Estimates for ideal, clean interfaces

compound; theory; remark; result
CuInS2(110)/tetragonal BaTiO3(110) interface; ML-r²SCAN+rVV10; -; work of separation per unit area 1.2 J m-2
Re(0001)/trigonal GeO2(10-11) interface; ML-r²SCAN+rVV10; this method failed a lab check: work of separation; work of separation per unit area 2.8 J m-2
YZn(100)/Cu2CdGeSe4(001) interface; ML-r²SCAN+rVV10; this method failed a lab check: work of separation; work of separation per unit area 2.7 J m-2
KNiF3(100)/FeP2(101) interface; ML-r²SCAN+rVV10; -; work of separation per unit area 0.9 J m-2
BeS(111)B/CuInO2(01-12) interface; ML-r²SCAN+rVV10; -; work of separation per unit area 1.4 J m-2
NbIr3(110)/CaTiO3(010) interface; ML-r²SCAN+rVV10; this method failed a lab check: work of separation; work of separation per unit area 2.3 J m-2
TiO(20-1)/ScRh3(100) interface; ML-r²SCAN+rVV10; -; work of separation per unit area 4 J m-2
B2O3(01−11)–Sr(001) interface; ML-r²SCAN+rVV10; this method failed a lab check: a work of adhesion's change between two substrates; interface separation energy 0.6 J m-2
Nb4N5(100)/HoHg(110) interface; ML-r²SCAN+rVV10; -; work of separation per unit area 2.7 J m-2
Nb2GaC(10-10)/Nb2AlC(10-10) interface; ML-r²SCAN+rVV10; -; work of separation per unit area 4.7 J m-2
Fm-3m Ir(110) on Fm-3m PbS(111); ML-r²SCAN+rVV10; this method failed a lab check: work of separation; work of separation per unit area 1.6 J m-2
I4/mmm TiAl3(112) on Fm-3m HfB12(110); ML-r²SCAN+rVV10; -; work of separation per unit area 4.1 J m-2
ferroelectric orthorhombic ZrO2(210)/CuAlS2(101) interface; ML-r²SCAN+rVV10; -; work of separation per unit area 1.5 J m-2
ZrRh3(110)/YScO3(100) interface; ML-r²SCAN+rVV10; this method failed a lab check: work of separation; work of separation per unit area 2.2 J m-2
RhTe(10-11)/Ta2Se3(10-1) interface; ML-r²SCAN+rVV10; -; work of separation per unit area 0.7 J m-2
Im-3m Na(100) on I-43m Li3NbO4(100); ML-r²SCAN+rVV10; this method failed a lab check: work of separation; work of separation per unit area 0.5 J m-2